Properties predicted by machine learning (not first-principles results):

GeNi₉Zn₂ in P4/mmm, tetragonal | ML-r²SCAN | volume 11.0 Å³/atom